Compound & Symmetry & Method & Result \\
\hline
rhombohedral Rb$_{2}$KAg$_{3}$Bi$_{2}$ & R$\bar{3}$m, No. 166 & ML-r2SCAN with spin–orbit coupling & coefficient α of the SOC-induced valence-band spin splitting 0.0000 eV Å \\
tetragonal TaNb$_{14}$Mo & P4/mmm, No. 123 & ML-r²SCAN & unsigned degree of spin polarisation at E$_{F}$ 7.6 % \\